Surrogate-model predictions

Crystal	Method	Remark	W_sep [J/m2]
HfC(100) (Fm-3m)/SmSF(001) (P4/nmm) junction	estimated r2SCAN+rVV10	this method failed a lab check: work of separation	0.9
Pa(101) (I4/mmm)/HfO2(10-1) (P2_1/c) junction	estimated r2SCAN+rVV10	this method failed a lab check: work of separation	2.5
ErSb(100) (Fm-3m)/ThSe(100) (Fm-3m) junction	estimated r2SCAN+rVV10	-	1.4
Dy(0001) (P6_3/mmc)/B13C2(0001) (R-3m) junction	estimated r2SCAN+rVV10	-	4.2
AlB2(10-11) (P6/mmm)/Sb2TeSe2(0001) (R3m) junction	estimated r2SCAN+rVV10	this method failed a lab check: work of separation	0.4
Pd7Se2(001) (P2_1/c)/Ga2AsP(100) (P-4m2) [zincblende (110)] junction	estimated r2SCAN+rVV10	this method failed a lab check: work of separation	1.7
Cr5B3(101) (I4/mcm)/LaPt2(100) (Fd-3m) junction	estimated r2SCAN+rVV10	-	3.8
TbAs(100) (Fm-3m)/ZrTe(10-10) (P-6m2) junction	estimated r2SCAN+rVV10	-	0.5
TiN(100) (Fm-3m)/AcOCl(001) (P4/nmm) junction	estimated r2SCAN+rVV10	this method failed a lab check: work of separation	0.5
ThRh3(100) (Pm-3m)/CuAu(001) (P4/mmm) junction	estimated r2SCAN+rVV10	-	4.9
I4/mmm TiAl3(101) on P-3m1 Ti2O(10-10)	estimated r2SCAN+rVV10	-	3.9
Al(111) (Fm-3m)/CrO2(100) (P4_2/mnm) junction	estimated r2SCAN+rVV10	-	2.5
HfTe2(0001) (P-3m1)/Al(100) (Fm-3m) junction	estimated r2SCAN+rVV10	-	0.4
NbIr(100) (P4/mmm)/In6S7(100) (P2_1/m) junction	estimated r2SCAN+rVV10	this method failed a lab check: work of separation	2.8
Ti5Si3(0001) (P6_3/mcm)/Rb2S3(110) (Cmc2_1) junction	estimated r2SCAN+rVV10	this method failed a lab check: work of separation	2.8
IrO2(110) (P4_2/mnm)/NbC(100) (Fm-3m) junction	estimated r2SCAN+rVV10	-	2.5
TiRe(111) (Pm-3m)/NaLuS2(10-14) (R-3m) junction	estimated r2SCAN+rVV10	this method failed a lab check: work of separation	1.7
Cmcm YGe3(010) on Pnma SrNbO3(101)	estimated r2SCAN+rVV10	-	2.9
Re(0001) on TaN-ended Ta2N(11−21) (ε-Fe2N structure)	estimated r2SCAN+rVV10	this method has passed no lab check, and failed one on pairs that react	4.7
YCo5(0001) (P6/mmm)/Sr3V2O8(0001) (R-3m) junction	estimated r2SCAN+rVV10	this method failed a lab check: work of separation	0.9
NbSe2(0001) (P6_3/mmc)/HfO2(111) (Fm-3m) junction	estimated r2SCAN+rVV10	this method failed a lab check: work of separation	0.5
W5Si3(110) (I4/mcm)/Ag2SO4(011) (Fddd) junction	estimated r2SCAN+rVV10	this method failed a lab check: work of separation	2
Ti3AlC(100) (Pm-3m)/CdGeAs2(100) (I-42d) junction	estimated r2SCAN+rVV10	this method failed a lab check: work of separation	3
YMg(110) (Pm-3m)/Rh(110) (Fm-3m) junction	estimated r2SCAN+rVV10	-	4.4
NiAl(110) on top of C(001) (diamond type)	estimated r2SCAN+rVV10	this method failed its lab check	3.4
CuAu(101) on top of baryte-structured BaSO4(100)	estimated r2SCAN+rVV10	this method failed a lab check: a work of adhesion's change between two substrates	0.5
CaMnO3(010) (Pnma)/WO3(001) (P4/nmm) junction	estimated r2SCAN+rVV10	-	1
MgS(100) (Fm-3m)/ZnGeO3(0001) (R-3) junction	estimated r2SCAN+rVV10	-	0.6
P4mm BaTiO3(110) on I4/mmm Bi2O2Te(103)	estimated r2SCAN+rVV10	-	0.8
V6C5(0001) (P3_112)/MgTiO3(0001) (R-3) junction	estimated r2SCAN+rVV10	this method failed a lab check: work of separation	0.8
AgCuS(001) (Cmcm)/Bi2O2Te(101) (I4/mmm) junction	estimated r2SCAN+rVV10	-	0.6
C2/m NbTe2(20-1) on P-3m1 Co2AlSi2(01-11)	estimated r2SCAN+rVV10	-	0.8